Estimated by a model fitted to DFT

Fd-3m MgCu2(100) on Immm K2PtS2(001) / surrogate r2SCAN+rVV10 (remark: this method failed a lab check: work of separation) / work of separation: 0.92 J/m²
F-43m ZnSe(110) on F-43m GaP(100) / surrogate r2SCAN+rVV10 / work of separation: 0.61 J/m²